# ML estimates (not first-principles results)

crystalline Zr3TaC4 gate on ZrO2, interfacial oxygen 7 nm⁻²; ML-DFT (r2SCAN) (remark: a learned potential made the glass; this method failed a lab check); effective work function: 3.7 eV
crystalline Hf3PbTa4 on amorphous HfO2; ML-DFT (r2SCAN) (remark: a learned potential made the glass; this method failed a lab check); effective work function: 3.6 eV
largely disordered Sc3Ni gate on ZrO2; ML-DFT (r2SCAN) (remark: a learned potential made the glass; this method failed a lab check); effective work function: 3.5 eV
ZrCo gate on ZrO2; ML-DFT (r2SCAN) (remark: a learned potential made the glass; this method failed a lab check); effective work function: 3.7 eV